Estimates for ideal, clean interfaces

Calculations on a Ce(111)/rock salt-type KCl(110) stack with ML-estimated r²SCAN+rVV10 (remark: this method failed a lab check: a work of adhesion's change between two substrates) yield a work of separation of 0.6 J/m². With ML-estimated r²SCAN+rVV10, we obtain for cubic Cu(110)/rhombohedral HgIn(10-14) a work of separation of 2.2 J/m².